Estimated by a model fitted to DFT

Calculations on R-3m GeSb2Te4(0001) on I4/mmm Dy2O2Te(103) with estimated r2SCAN+rVV10 yield a work of separation W<sub>sep</sub> of 0.3 J/m^2.

Calculations on a film of ZnSiN<sub>2</sub>(100) on MgRh<sub>2</sub>O<sub>4</sub>(111) with estimated r2SCAN+rVV10 yield a work of separation W<sub>sep</sub> of 2.8 J/m^2.

With estimated r2SCAN+rVV10, we obtain for a film of Ir<sub>2</sub>P(111) on Ag(111) a work of separation W<sub>sep</sub> of 2.5 J/m^2.

With estimated r2SCAN+rVV10, we obtain for a film of Cr<sub>2</sub>AlC(0001) on Ca(100) a work of separation W<sub>sep</sub> of 2.3 J/m^2.